Neither calculated nor measured, every value below is a machine-learned model's estimate of what the named method would find. Some random noise has been added.

Q: What is the estimated r2SCAN work of separation (relaxed separated slabs minus the joined interface, per unit area, with the impurity on its preferred side) for the RuAl(110)/α-MoB-type WB(112) boundary decorated with 13.0 atoms/nm² of H (remark: not checked against measurements)? A: 2.19 J/m².
Next is the Au(111)-on-Ti-ended Ti2SC(0001) (211 MAX structure) interface carrying C at a coverage of 0.56 ML (remark: this method has passed no lab check, and failed one on pairs that react), where estimated r2SCAN+rVV10 puts the relaxed work of separation at 1.41 J/m².
Property: relaxed separation work; system: Mo(110)/rutile-type SiO2(100) with N at 12.0 atoms per nm² between film and substrate (remark: not checked against measurements); estimated r2SCAN value: about 0.8 J/m².
For the relaxed work of separation (impurity left on the energetically preferred surface) of the Pb(111)/Sr-ended SrVO3(001) (cubic perovskite structure) boundary decorated with 3.4e14 atoms/cm² of Cl (remark: this method has passed no lab check, and failed one on pairs that react), estimated r2SCAN+rVV10 yields 0.52 J/m².
System: the CuPd(110)/IrO2(100) (rutile structure) boundary decorated with Zr at 7.1 atoms per nm² (remark: this method has passed no lab check, and failed one on pairs that react); functional: estimated r2SCAN+rVV10; work of separation: 1.8 J/m².
Estimated r2SCAN puts the relaxed work of separation for an overlayer of CuZn(110) on wurtzite-type GaN(10-10) with a sheet density of 1.2e15 Si atoms per cm² at the buried interface (remark: not checked against measurements) at 1.6 J/m².
The table lists the estimated r2SCAN work of separation (relaxed separated slabs minus the joined interface, per unit area, with the impurity on its preferred side) for Sn(100) on Ti-ended Ti3SiC2(0001) (312 MAX structure) with 12.3 atoms of O per square nanometre between them (remark: not checked against measurements) as 0.2 J/m2.
Checked the estimated r2SCAN relaxed work of separation (impurity left on the energetically preferred surface) for the Rh(001)/CaF2(111) (fluorite structure) junction incorporating 5.9 atoms/nm² of H (remark: not checked against measurements) and got 0.2 J/m2.
In the estimated r2SCAN description of the Rh(111)/antifluorite-type Li2O(111) interface after the addition of 0.38 ML of O (remark: not checked against measurements), the relaxed work of separation (impurity left on the energetically preferred surface) is 0.58 J/m².
The relaxed separation energy per unit area for the TiAl(101)/rock salt-type CaO(001) interface after the addition of F at 0.30 monolayer coverage (remark: this method failed a lab check: a work of adhesion's change between two substrates), according to estimated r2SCAN+rVV10, is 0.8 J/m2.
Modelling a layer of CuAu(101) on a substrate of Ti-ended aluminium diboride-type TiB2(0001) with 10.5 S atoms per square nanometre sandwiched between them (remark: this method has passed no lab check, and failed one on pairs that react) with estimated r2SCAN+rVV10, one finds that the relaxed separation work (lower of the values for leaving the impurity on the film or on the substrate) is 0.7 J/m2.
The value we adopt for the estimated r2SCAN+rVV10 interfacial work of separation (both surfaces relaxed, impurity retained by the one that binds it more strongly) of the Bi(0001)/wurtzite-type GaN(10-10) junction incorporating Si at a coverage of 0.43 ML (remark: this method failed its lab check) is 0.93 J/m2.
Using estimated r2SCAN, we find that the interfacial work of separation for Pt(111) deposited over a sheet density of 9.2e14 S atoms per cm² on YOF(0001) (rhombohedral oxyfluoride structure) (remark: not checked against measurements) is 0.10 J/m².
Turning to the Cu(111)/Ni2Si(210) (Co2Si structure) interface with an amount of F equivalent to 1/3 ML (remark: this method has passed no lab check, and failed one on pairs that react), the estimated r2SCAN+rVV10 impurity-modified work of separation amounts to 1.3 J/m².
For Ta(110) in contact with TiAl-ended Ti3AlN(001) (antiperovskite structure) across an interface containing N at a dose of 4.5e14 cm^-2 (remark: this method has passed no lab check, and failed one on pairs that react), the relaxed separation work at the estimated r2SCAN+rVV10 level of theory is 3.2 J/m².
The estimated r2SCAN number for the film-substrate work of separation (including relaxation, with the impurity remaining on the surface where it is more stable) of Pd(001) on Pd-ended PdCoO2(0001) (delafossite structure) with an amount of S equivalent to 1/4 ML trapped beneath the film (remark: not checked against measurements) is about 2.6 J/m².
